Estimates for ideal, clean interfaces

surrogate r2SCAN+rVV10 gives a ZnV2O6(201) [C2/m]/Ba2TiO4(001) [P21/c] stack an interfacial work of separation of 0.78 J m-2.